Surrogate-model predictions for materials that may not exist.

LuAl7Ni4O16 in P-1 by ML-r2SCAN+rVV10 and r2SCAN → hole polaron mass 9.2 m_e
InZn₂HgCuS₅ in P1, no. 1 by ML-r2SCAN+rVV10 and r2SCAN → hole polaron mass 0.88 m_e
Ga₂BiS₄ in P4/nnc, no. 126 by ML-r2SCAN+rVV10 and r2SCAN → hole polaron mass 2.48 m_e
CsPrSe2 in R-3m by ML-r2SCAN+rVV10 and r2SCAN → hole polaron mass 1.14 m_e
SnPrKO₄ in P2₁, no. 4 by ML-r2SCAN+rVV10 and r2SCAN → hole polaron mass 12.4 m_e
Sr₄HCl₃F₄ in P2₁/m, no. 11 by ML-r²SCAN → hole polaron mass 15.1 m_e
CoNa₆S₄ in P6₃mc, no. 186 by ML-r²SCAN → hole polaron mass 8.6 m_e
half-Heusler NiYSb by ML-r²SCAN → hole polaron mass 0.356 m_e
In₄CaBa₂Se₉ in P3̄m1, no. 164 by ML-r2SCAN+rVV10 and r2SCAN → hole polaron mass 2.29 m_e
Ga₅Sb₃Se₃ in Pmm2, no. 25 by ML-r²SCAN → hole polaron mass 0.38 m_e
TeO₃ in Cmcm, no. 63 by ML-r²SCAN → hole polaron mass 7.7 m_e
Ni₂WC₈N₈ in I4/mcm, no. 140 by ML-r²SCAN → hole polaron mass 1.44 m_e
FeHSe2 in Pca21 by ML-r2SCAN+rVV10 and r2SCAN → hole polaron mass 0.99 m_e
Mo₆MgCaS₈ in P1, no. 1 by ML-r²SCAN → hole polaron mass 2.41 m_e
Mo₄HgCaSr₂O₁₆ in P4̄, no. 81 by ML-r2SCAN+rVV10 and r2SCAN → hole polaron mass 11.5 m_e
Cu₂P₇ in C2/m, no. 12 by ML-r²SCAN → hole polaron mass 0.42 m_e
PrSeF in P4/nmm, no. 129 by ML-r²SCAN → hole polaron mass 1.00 m_e
LuMoN3 in C2/c by ML-r²SCAN → hole polaron mass 1.72 m_e
Ba7Mn2Cr2N3F15 in I-42m by ML-r²SCAN → hole polaron mass 8.2 m_e
VCdLiO₄ in P2₁, no. 4 by ML-r²SCAN → hole polaron mass 9.2 m_e
W₂SnHfY₂O₁₂ in P2₁/c, no. 14 by ML-r2SCAN+rVV10 and r2SCAN → hole polaron mass 6.5 m_e
HfBa₄Ge₂P₂S₁₄ in P1̄, no. 2 by ML-r2SCAN+rVV10 and r2SCAN → hole polaron mass 3.8 m_e
Tb3In5S12 in P21/m by ML-r2SCAN+rVV10 and r2SCAN → hole polaron mass 2.17 m_e
SnRbI₃ in Pnma, no. 62 by ML-r2SCAN+rVV10 and r2SCAN → hole polaron mass 1.62 m_e
Na2InGaTe4 in I-4 by ML-r2SCAN+rVV10 and r2SCAN → hole polaron mass 0.42 m_e
TiZn₂CuTe₄ in I4̄2m, no. 121 by ML-r2SCAN+rVV10 and r2SCAN → hole polaron mass 1.68 m_e
La₂Se₃O₁₀ in Cmc2₁, no. 36 by ML-r2SCAN+rVV10 and r2SCAN → hole polaron mass 13.9 m_e
CaLuLiSeS2 in Cmcm by ML-r2SCAN+rVV10 and r2SCAN → hole polaron mass 1.22 m_e
BaSe₂ in C2/c, no. 15 by ML-r2SCAN+rVV10 and r2SCAN → hole polaron mass 2.49 m_e
GeNiSbS₃ in P2₁2₁2₁, no. 19 by ML-r²SCAN → hole polaron mass 1.46 m_e
BiV₂AlCa₂Li₂O₁₁ in P1̄, no. 2 by ML-r²SCAN → hole polaron mass 13.2 m_e
GaNaOS in Cmc2₁, no. 36 by ML-r2SCAN+rVV10 and r2SCAN → hole polaron mass 3.10 m_e